Surrogate-model predictions

Q: What does ML-HSE give for the Fe-Mn pair (Fe_Hf–Mn_i) in monoclinic hafnium oxide (remark: shallow levels aren't counted)?
A: The acceptor level (0/-) above E_v is 3.47 eV.

Task: estimate the ML-predicted HSE result for the Co-Cu pair (Co_i–Cu_i) in silicon (remark: shallow levels aren't counted).
Answer: donor level (+/0) above E_v 0.74 eV

Task: estimate the ML-predicted r²SCAN result for Si migration by the vacancy mechanism in AlAs (F-43m) (zinc-blende, on As's site, paired with a vacancy of As, charge -1).
Answer: migration barrier 2.53 eV

Q: What does ML-predicted HSE give for the Al-Zn pair (AlC–ZnSi) in 3C-silicon carbide (F-43m, #216)?
A: The complex binding energy (neutral pair from neutral constituents, energy cost of separating the pair) is 2.91 eV.

Task: estimate the estimated r²SCAN result for N diffusing interstitially in monoclinic zirconia (q=-1).
Answer: migration barrier 2.01 eV

Task: estimate the estimated HSE result for the Hf-Si pair (HfIn–SiGa) in IGZO (P2/m, #10) (an ordered alloy).
Answer: complex binding energy (E_F at the CBM, energy cost of separating the pair) -0.13 eV

Task: estimate the ML-predicted HSE result for the F-P pair (FO–PY) in cubic yttrium oxide (Ia-3, #206).
Answer: complex binding energy (E_F at midgap, energy cost of separating the pair) 0.15 eV

Q: What does ML-HSE give for Sc on C's site next to interstitial Be in C (Fd-3m)?
A: The complex binding energy (E_F at midgap, energy cost of separating the pair) is 2.11 eV.

Task: estimate the surrogate HSE result for the Zr-Zr pair (ZrGa–ZrGa) in gallium arsenide.
Answer: complex binding energy (E_F at the VBM, energy cost of separating the pair) -0.25 eV

Q: What does ML-HSE give for N on Ga's site next to Te on N's site in wurtzite GaN (P63mc)?
A: The complex binding energy (N_Ga′ + Te_N^• + e⁻ → (N_Ga–Te_N)′, energy cost of separating the pair) is 2.69 eV.

Task: estimate the estimated HSE result for Y on Al's site next to interstitial Na in theta-Al2O3 (C2/m).
Answer: complex binding energy (neutral pair from neutral constituents, energy cost of separating the pair) 0.34 eV

Q: What does surrogate HSE give for Ta on Al's site next to Te on N's site in wurtzite AlN (P63mc)?
A: The complex binding energy (Ta_Al^•• + Te_N^•• → (Ta_Al–Te_N)^••••, energy cost of separating the pair) is -1.32 eV.

Task: estimate the ML-predicted HSE result for Zn on Ge's site next to interstitial Co in diamond-cubic Ge (Fd-3m).
Answer: complex binding energy (Zn_Ge′′ + Co_i^• → (Zn_Ge–Co_i)′, energy cost of separating the pair) 0.77 eV

Q: What does estimated HSE give for the Pt-vacancy pair (PtSi–VGe) in zinc-blende SiGe (an ordered alloy)?
A: The complex binding energy (Pt_Si^× + Va_Ge′ → (Pt_Si–Va_Ge)′, energy cost of separating the pair) is 2.51 eV.

Q: What does ML-estimated HSE give for the B-Ca pair (BSi–CaSi) in beta-silicon nitride (P63/m, #176)?
A: The complex binding energy (B_Si′ + Ca_Si′′ → (B_Si–Ca_Si)′′′, energy cost of separating the pair) is -0.82 eV.

Q: What does surrogate HSE give for the C-Cr pair (C_i–Cr_i) in HZO (Pc, #7) (an ordered alloy)?
A: The complex binding energy (C_i^•••• + Cr_i^•••• → (C_i–Cr_i)^••••••••, energy cost of separating the pair) is -1.74 eV.